{"compound": "Fe(110) bonded to corundum-type In2O3(11−20)", "method": "ML-r2SCAN+rVV10", "remark": "this method failed a lab check", "work of adhesion (at most twice the metal's surface energy) [J/m²]": 2.66}
{"compound": "TiN(001) bonded to PbWO4(101)", "method": "ML-r2SCAN+rVV10", "remark": "this method failed a lab check", "work of adhesion (at most twice the metal's surface energy) [J/m²]": 0.74}